Estimates, from a fitted model

Columns: ML-estimated dielectric constant; ML-estimated volume per atom [Å³]; ML-estimated E_g [eV]; ML-estimated modulus of rigidity [GPa]; ML-estimated total thermal conductivity [W/(cm K)]
BaCO5Te: 10 15.5 4.31 21.1 0.0153
Li3TaB0.076O3.415S0.7: 12 11.5 4.09 43.0 0.0184
Fe2Se0.6S2.4O9: 7.3 12.9 3.02 31.6 0.0239
Al0.95Ga0.05Sb: 12 29 1.58 30.7 0.229
As6Co9Mn2O31Sc2: 10 11.9 2.38 49.0 0.0281
CuGeSe2: 13 22 1.25 23.8 0.0312
CaCd2O3: 17 13.4 3.12 53 0.0435
LaTaS4: 26 22 1.36 30.0 0.0113
Ca0.97MnO3Sr0.03: 40 10.4 1.49 103 0.0319
Cs2Mn4Si2Se3O19: 7.7 15.0 2.88 27.3 0.0165
FeLa2NiO6: 25 11.7 1.01 63 0.0390
PbSn0.1Ti0.9O3: 130 12.9 3.71 45.9 0.0200
RuSi1.6Pb0.4: 36 15.5 0.38 83 0.104
MgO6SSr2: 12 11.6 6.14 72 0.0339
Ca2LaSbO6: 18 13.8 4.11 66 0.0249
Ca3CoAlO6 (R-3c): 11 11.3 2.85 79 0.0265